Machine-learning estimates, not calculations

crystal & system & method & migration barrier [eV] \\
\hline
GaP & diffusion of Ga-site Nb via Ga vacancies, 2- charge state & estimated DFT (r2SCAN) & 2.14 \\
Si & diffusion of Si-site Fe via Si vacancies, 2+ charge state & surrogate DFT (r2SCAN) & 1.48 \\
bixbyite Y₂O₃ & migration of the Ba interstitial, 2+ charge state & ML-DFT (r2SCAN) & 1.82 \\
bulk 2H-WSe₂ & migration of the Ga interstitial, neutral charge state & surrogate DFT (r2SCAN) & 1.33 \\
rhombohedral LaAlO₃ & migration of the H interstitial, 1+ charge state & ML-estimated hybrid DFT (HSE06) & 0.47 \\
Ge & diffusion of Ge-site Ru via Ge vacancies, 2+ charge state & estimated hybrid DFT (HSE06) & 1.74 \\
anatase TiO₂ & migration of the Mo interstitial, 4+ charge state & estimated DFT (r2SCAN) & 1.72 \\
ZnTe & migration of the Fe interstitial, 1+ charge state & ML-predicted DFT (r2SCAN) & 0.4 \\
diamond-cubic C & migration of the vanadium interstitial, 2+ charge state & ML-predicted DFT (r2SCAN) & 2.4 \\
AlAs & migration of the B interstitial, 3+ charge state & surrogate DFT (r2SCAN) & 0.75 \\
rock-salt TaC & diffusion of C-site Mg via C vacancies & estimated DFT (r2SCAN) & 3.93 \\
zircon-type ZrSiO₄ & migration of the C interstitial, 2+ charge state & ML-predicted DFT (r2SCAN) & 1.73 \\